Estimated by a model fitted to DFT

Formula	Functional	Remark	Work of separation [J/m²]
Pn-3m Cu2O(110) on R-3 Ba2BiSbO6(10-14)	estimated r²SCAN+rVV10	-	1
Fm-3m CoSi2(111) on I4/mmm Ca2ZnN2(110)	estimated r²SCAN+rVV10	this method failed a lab check: work of separation	2
Pd2Si(10−11) covered by V(110)	estimated r²SCAN+rVV10	this method has passed no lab check, and failed one on pairs that react	3.9
orthorhombic CaSO4(010)/orthorhombic Ag2GeO3(001) junction	estimated r²SCAN+rVV10	-	0.6